Rough figures, taken from calculations and perturbed at random

Q: What does approximate HSE06 give for a vacant Si site next to a H_i interstitial in 3C-SiC (remark: v_Si–H_i(+1) can rearrange into a lower defect; v_Si–H_i can rearrange into a lower defect; v_Si can rearrange into a lower defect)?
A: The binding energy (positive if they attract) (v_Si(0) + H_i(+1) → v_Si–H_i(+1)) is 3.08 eV.

Q: What does approximate HSE06 give for the Ca_Al-Ge_Al pair in α-Al2O3 in R-3c?
A: The stabilization energy of the pair in Ca_Al(-1) + Ge_Al(-1) → Ca_Al–Ge_Al(-2) is 0.03 eV.

Task: estimate the approximate HSE06 result for Si on the Zr sublattice directly beside substitutional Hf on the Zr site in m-ZrO2.
Answer: binding energy (positive if they attract) (Hf_Zr(0) + Si_Zr(+1) → Hf_Zr–Si_Zr(+1)) -0.14 eV

Q: What does approximate HSE06 give for the nearest-neighbour configuration of substitutional Mg on the Zn site and the N-on-O substitution in InGaZnO4 in P2/m (an ordered alloy) (remark: Mg_Zn–N_O(+5) has rearranged away from the named sites; Mg_Zn–N_O(+5) may not be converged; N_O(+5) may not be converged)?
A: The binding energy at E_F = the valence band's top is -0.49 eV.